Output of a DFT surrogate for materials that may not exist

ML-r2SCAN meta-GGA gives the MoTa₃(110) surface (#71) a work function of 4.09 eV.
ML-r2SCAN meta-GGA gives the MgSc₂SiC(001) surface (#123) a work function of 3.43 eV.